Estimated by a model fitted to DFT

When tetragonal V8N(100) on cubic BaF2(110) is calculated with estimated r2SCAN+rVV10 (remark: this method failed a lab check: work of separation), the interfacial work of separation is 1.1 J/m^2. When Fm-3m Al(100) on Cmcm BaZnOS(010) is calculated with estimated r2SCAN+rVV10 (remark: this method failed a lab check: work of separation), the interfacial work of separation is 0.5 J/m^2. When Fm-3m Au(100) on P63/mmc Zr(10-11) is calculated with estimated r2SCAN+rVV10, the interfacial work of separation is 4 J/m^2. When P63/mmc Al5C3N(0001) on R-3m NaN3(11-20) is calculated with estimated r2SCAN+rVV10, the interfacial work of separation is 0.4 J/m^2. When trigonal SiO2(10-11) on cubic Rb2Se(110) is calculated with estimated r2SCAN+rVV10, the interfacial work of separation is 1.2 J/m^2. When hexagonal Ru(10-11) on monoclinic NbAs2(20-1) is calculated with estimated r2SCAN+rVV10, the interfacial work of separation is 3.9 J/m^2. When P21/m Ir4Si5(001) on P-6m2 NbN(10-10) is calculated with estimated r2SCAN+rVV10, the interfacial work of separation is 2.7 J/m^2. When tetragonal Ir3Si(101) on cubic TiIr3(111) is calculated with estimated r2SCAN+rVV10, the interfacial work of separation is 5.6 J/m^2. We ran estimated r2SCAN+rVV10 on CsCl-type SmRh(110) on hexagonal NbAu2(10-11) and found that its interfacial work of separation is 3.1 J/m^2. When tetragonal Hf5Te4(110) on tetragonal CuMnAs(100) is calculated with estimated r2SCAN+rVV10, the interfacial work of separation is 1.3 J/m^2. When bcc W(100) on tetragonal SnO2(100) is calculated with estimated r2SCAN+rVV10 (remark: this method failed a lab check: work of separation), the interfacial work of separation is 3.9 J/m^2. We ran estimated r2SCAN+rVV10 on Pm-3m TmIn3(110) on Fd-3m LaMg2(100) and found that its interfacial work of separation is 2.1 J/m^2. When P4/mbm V3B2(100) on P63/mmc Sm(0001) is calculated with estimated r2SCAN+rVV10, the interfacial work of separation is 3.4 J/m^2. We ran estimated r2SCAN+rVV10 on Pm-3m Pd3Sn(110) on P6/mmm ThIr5(10-10) and found that its interfacial work of separation is 3.4 J/m^2. We ran estimated r2SCAN+rVV10 on α2-Ti3Al(20-21) on cubic SrMg(111) and found that its interfacial work of separation is 2.1 J/m^2. We ran estimated r2SCAN+rVV10 on cubic Ni3Ge(100) on B2 YAg(100) and found that its interfacial work of separation is 4.4 J/m^2. When delafossite PtCoO2(0001) on cubic ZnSe(110) is calculated with estimated r2SCAN+rVV10 (remark: this method failed a lab check: work of separation), the interfacial work of separation is 2.6 J/m^2. We ran estimated r2SCAN+rVV10 on orthorhombic ZrGe2(021) on tetragonal ZnF2(100) (remark: this method failed a lab check: work of separation) and found that its interfacial work of separation is 0.6 J/m^2. We ran estimated r2SCAN+rVV10 on trigonal Ag2F(10-10) on tetragonal ZrAl3(001) and found that its interfacial work of separation is 3 J/m^2. We ran estimated r2SCAN+rVV10 on cubic CuI(110) on half-Heusler TaRuSb(110) and found that its interfacial work of separation is 1.6 J/m^2. When rhombohedral Ni3C(01-12) on cubic LaPd3(111) is calculated with estimated r2SCAN+rVV10, the interfacial work of separation is 3.3 J/m^2. When WC-type MoP(10-10) on cubic YPo(100) is calculated with estimated r2SCAN+rVV10, the interfacial work of separation is 2.7 J/m^2. When Ruddlesden-Popper Ba2ZrS4(001) on SiO2(001) (I-42d) is calculated with estimated r2SCAN+rVV10, the interfacial work of separation is 1.9 J/m^2. When AlB2-type YSi2(10-11) on orthorhombic Fe3Al2Si4(001) is calculated with estimated r2SCAN+rVV10, the interfacial work of separation is 2.6 J/m^2. When fcc Co(100) on pyrite-type RuTe2(100) is calculated with estimated r2SCAN+rVV10 (remark: this method failed a lab check: work of separation), the interfacial work of separation is 1.7 J/m^2. When P3121 GeO2(10-10) on P3221 SiO2(10-10) is calculated with estimated r2SCAN+rVV10, the interfacial work of separation is 4.7 J/m^2. We ran estimated r2SCAN+rVV10 on cubic La(110) on tetragonal Sr4P2O(001) (remark: this method failed a lab check: work of separation) and found that its interfacial work of separation is 1.1 J/m^2. We ran estimated r2SCAN+rVV10 on CoAl(110) on AlF3(10−10) (remark: this method failed a lab check: a work of adhesion's change between two substrates) and found that its interfacial work of separation is 0.3 J/m^2. When Fm-3m Al(111) on Fm-3m NaH(100) is calculated with estimated r2SCAN+rVV10 (remark: this method failed a lab check: work of separation), the interfacial work of separation is 0.4 J/m^2. We ran estimated r2SCAN+rVV10 on Pm-3m TmAu(110) on Fd-3m TiW(100) [bcc (100)] and found that its interfacial work of separation is 2.9 J/m^2. We ran estimated r2SCAN+rVV10 on cubic LaZn(110) on hcp Lu(0001) and found that its interfacial work of separation is 2.3 J/m^2. We ran estimated r2SCAN+rVV10 on Fm-3m NbN(100) on I4/mmm Y2BiO2(101) and found that its interfacial work of separation is 1.2 J/m^2.